Machine-learning estimates, not calculations

According to estimated r2SCAN+rVV10, the cubic Bi$_2$Ir$_2$O$_7$(110)/cubic Ca$_2$Ta$_2$O$_7$(110) interface (remark: this method failed a lab check: work of separation) has a work of separation W$_{sep}$ of 2.98 J m-2.
At the estimated r2SCAN+rVV10 level, the orthorhombic BaB$_2$Se$_6$(001)/cubic BaO(100) interface shows a work of separation W$_{sep}$ of 0.34 J m-2.
At the estimated r2SCAN+rVV10 level, the hexagonal Mn$_5$Ge$_3$(10$\bar{1}$0)/orthorhombic Ba$_3$GeO(010) interface (remark: this method failed a lab check: work of separation) shows a work of separation W$_{sep}$ of 1.17 J m-2.
According to estimated r2SCAN+rVV10, the cubic Sc$_3$InN(100)/hexagonal NbSi$_2$(10$\bar{1}$0) interface has a work of separation W$_{sep}$ of 2.94 J m-2.
According to estimated r2SCAN+rVV10, Au(001) on LaGaO3(100) (orthorhombic perovskite structure) (remark: this method failed a lab check: a work of adhesion's change between two substrates) has a work of separation W$_{sep}$ of 0.99 J m-2.
At the estimated r2SCAN+rVV10 level, the hexagonal Pt$_2$Ge(10$\bar{1}$0)/cubic Nb(100) interface shows a work of separation W$_{sep}$ of 4.85 J m-2.
At the estimated r2SCAN+rVV10 level, the tetragonal AgGaS$_2$(101)/cubic PbS(110) interface shows a work of separation W$_{sep}$ of 0.76 J m-2.
At the estimated r2SCAN+rVV10 level, the rhombohedral Mo$_3$Te$_4$(10$\bar{1}$1)/tetragonal KAlF$_4$(001) interface (remark: this method failed a lab check: work of separation) shows a work of separation W$_{sep}$ of 0.19 J m-2.